crystal & theory & remark & work per unit area to separate the interface into two free surfaces [J m⁻²] \\
\hline
Im-3m Fe(110) on P63/mmc Zn(0001), fit 2 & ML-r2SCAN+rVV10 & this method failed a lab check & 2.84 \\